Q: What does ML-RPBE give for the (11-20) surface plane of Sr3I2 (R-3, #148)?
A: The RPBE adsorption energy of S is -2.82 eV.

Q: What does ML-r2SCAN+rVV10 with HSE06 band edges give for KAs(010) (P212121)/Ca2SnO4(010) (Pbam)?
A: The valence band offset of the film with respect to the substrate is 3.05 eV.

Q: What does ML-DFT-HSE06 give for the (100) surface of Sr2CeO4 (I4/mmm) (from the bulk band edges)?
A: The ionisation energy is 5.04 eV.

Q: What does ML-r2SCAN+rVV10 with HSE06 band edges give for Bi2Se3(0001) (R-3m)/AlN(11-20) (P63mc)?
A: The valence band offset of the film with respect to the substrate is 0.71 eV.

Q: What does ML-HSE06+SOC give for the In0.25Al0.125Ga0.625As/InxAl1−xP (x = 0.6875) heterojunction (substrate: Si0.59Ge0.41(001)) (remark: this method failed a lab check)?
A: The conduction band offset of the second layer with respect to the first layer is 0.24 eV.

Task: estimate the ML-r2SCAN+rVV10 result for a-GeSiSe (atomic ratio Ge:Si:Se = 43:11:46) (remark: a learned potential made the glass).
Answer: ΔE_form -0.13 eV atom⁻¹

Q: What does ML-DFT-r2SCAN give for Nb8Se3S3 (P1)?
A: The plasma frequency is 1.88 eV.

Q: What does ML-DFT-r2SCAN give for Be36(CAsN)(CN2)35 (Fmm2, #42)?
A: The effective mass of electrons is 1.71 m₀.

Task: estimate the ML-r2SCAN+rVV10 result for Rb4CdCl6 (R-3c, #167) (remark: without LO-TO splitting).
Answer: highest-frequency Γ mode without LO–TO splitting 217 cm⁻¹

Task: estimate the ML-r2SCAN+rVV10 with HSE06 band edges result for the BiTi8O7(010) (Cmmm)/LaLuO3(111) (Pnma) interface (remark: this method failed a lab check).
Answer: n-SBH 2.68 eV

Q: What does ML-r2SCAN+U give for CuPt3O8 (R-3m)?
A: The shear modulus of elasticity is 43.7 GPa.

Task: estimate the ML-DFT-PBEsol result for Hf5Sb3As (P63/mcm, #193).
Answer: bulk resistivity at room temperature 76 μΩ-cm

Task: estimate the ML-r2SCAN+rVV10 result for C2/m CoGe(100) on Immm RbO(001), fit 2 (remark: this method failed a lab check).
Answer: work of separation (WoS) 0.51 J/m^2

Q: What does ML-DFT-r2SCAN give for paired Ba-on-Ti and Ti-on-Ba antisites in Ba2TiSiP4 (C2/c, #15) (charge: 0)?
A: The swap energy ΔE_swap for two nearby atoms is 3.76 eV.

Task: estimate the ML-r2SCAN with HSE06 band edges result for Cl on O's site in Ba5SrO6 (C2/m) (remark: further charges may be stable).
Answer: (1+/0) charge transition level above the VBM 3.47 eV

Task: estimate the ML-r2SCAN+rVV10 result for the SiO2(110) (rutile type)/Al3Sc(111) interface (remark: this method failed a lab check).
Answer: interfacial cleavage energy 1.08 J/m^2

Q: What does ML-r2SCAN+rVV10 with HSE06 band edges give for the Ti2O(0001) (P-3m1)/KF(100) (Fm-3m) interface (remark: this method failed a lab check)?
A: The n-SBH is 0.82 eV.

Task: estimate the ML-DFT-r2SCAN result for the neutral V_Mo defect in Al2Mo3N6 (P63/mcm, #193) (Mo-rich regime).
Answer: formation energy E_f 4.65 eV

Task: estimate the ML-DFT-HSE06 result for the Gd_Zn defect in MgZn3S4 (P-43m, #215) (remark: further charges may be stable; 4f levels left out).
Answer: (1+/0) charge transition level above the VBM 3.50 eV

Task: estimate the ML-DFT-r2SCAN result for Y2Ga4Co5Ge6Ir4 (R-3m, #166).
Answer: plasma frequency 2.93 eV

Task: estimate the ML-DFT-r2SCAN result for the neutral V_O defect in Ge3WO6 (C2/c, #15) (O-rich regime).
Answer: formation energy E_f 4.15 eV

Task: estimate the ML-DFT-r2SCAN result for Sr2GdBiO6 (P21/c, #14) (remark: without LO-TO splitting).
Answer: highest-frequency Γ mode without LO–TO splitting 643 cm⁻¹

Q: What does ML-DFT-r2SCAN give for BaMn4N3 (P4/mmm, #123)?
A: The plasma frequency is 2.27 eV.

Q: What does ML-DFT-r2SCAN give for amorphous Mg66Si31Y3 oxide (remark: a learned potential made the glass)?
A: The predicted electronic gap counting tail states is 4.06 eV.